Estimates from a network trained on simulations for real and hypothetical materials:

Q: What does ML-r²SCAN+rVV10 give for amorphous Ba46Zn36W18 oxide (remark: a learned potential made the glass)?
A: The formation energy per atom is -2.5 eV/atom.

Q: What does ML-r²SCAN, from the Fermi surface give for MnGaAgSbAu2 (P2, No. 3)?
A: The ⟨ω_p⟩ is 3.9 eV.

Task: estimate the ML-r²SCAN result for SrMgAlGe3Rh4 (P-4m2).
Answer: ħω_p 4.2 eV

Q: What does ML-r²SCAN give for the Co–Al antisite pair in CoAl2S4 (I-4, No. 82) (charge: 0)?
A: The formation energy of a pair of neighbouring anti-site defects is 0.8 eV.

Task: estimate the ML-r²SCAN+rVV10 result for Ca4OCl6 (P6_3mc, No. 186) (calculated at 300 K).
Answer: lattice thermal conductivity κ_pure of isotopically pure material 1.1 W m-1 K-1

Task: estimate the ML-r²SCAN+rVV10 result for amorphous Ta0.38La0.26Al0.2Zr0.16Ox (remark: a learned potential made the glass).
Answer: formation energy per atom -3.4 eV/atom

Task: estimate the ML-r²SCAN+rVV10 result for CsNa2TlHfO4 (Ima2, No. 46).
Answer: K_0 39 GPa

Q: What does ML-r²SCAN give for the amorphous SiO2/HfO2 interface modified by an oxide layer of 50 at.% Mo and 50 at.% Yb on a cation basis (remark: a learned potential made the glass; this method failed a lab check; the HfO2 is largely crystalline)?
A: The threshold voltage shift ΔV_th is -0.12 V.

Q: What does an ML model of a dielectric-dependent hybrid + spin-orbit coupling give for β-Ga1.25Al0.75O3/β-In0.5Al0.5GaO3, (010) orientation, at the in-plane lattice constant of β-AlGaO3 (remark: this method failed a lab check)?
A: The conduction band step from β-Al0.75Ga1.25O3 to β-Al0.5In0.5GaO3 is -1.0 eV.

Q: What does ML-GGA-PBEsol give for PtZn3 (Pm-3m, No. 221)?
A: The room-temperature resistivity is 8 μΩ-cm.

Q: What does ML-r²SCAN give for Ir3CoPd2Ni3 (P-62m, No. 189)?
A: The K_0 is 249 GPa.

Task: estimate the ML-r²SCAN result for Li2WO4 (20-1) (C2/c, No. 15) (from the bulk band edges).
Answer: ionization energy 7.3 eV